The (110) surface of Pt31PdS32 (Immm) was studied in ML-r2SCAN, where its surface energy equals 1.14 J/m².

the (111) triclinic TaNbCu6O8 surface (P-1, triclinic) was studied in ML-r²SCAN+U+rVV10, where its surface energy equals 0.83 J/m².

Within ML-r2SCAN, a (001) slab of triclinic NaAcP$_2$S$_6$ (P$\bar{1}$) is found to have a surface energy of 0.19 J/m².

A (22$\bar{1}$) slab of monoclinic ZnGa$_7$Al$_7$PbAs$_{16}$ (C2) was studied in ML-r2SCAN, where its surface energy equals 0.78 J/m².

The (0001) surface of Mg3TeO6 (R-3) was studied in ML-r2SCAN, where its surface energy equals 1.23 J/m².

The (100) surface of Mg3Nb3Al2ZnRh3 (F-43m) was studied in ML-r2SCAN, where its surface energy equals 1.99 J/m².

Within ML-r2SCAN, a (102) slab of orthorhombic Sr$_3$ZnIn (Pnma) is found to have a surface energy of 0.53 J/m².

Within ML-r2SCAN, the (20-1) surface of Rb2Zr4Ti2S13 (C2/m) is found to have a surface energy of 0.16 J/m².

Within ML-r2SCAN, a (411) slab of tetragonal NiSc$_6$N$_4$ (I4/mmm) is found to have a surface energy of 1.44 J/m².

A (017) slab of orthorhombic CaAg$_2$WS$_4$ (Imm2) was studied in ML-r2SCAN, where its surface energy equals 0.28 J/m².

A (100) slab of monoclinic Li$_4$CdGe$_2$S$_7$ (Cc) was studied in ML-r²SCAN+rVV10, where its surface energy equals 0.47 J/m².

A (110) slab of tetragonal Sc$_2$ZnGe$_2$ (P4/mbm) was studied in ML-r2SCAN, where its surface energy equals 1.30 J/m².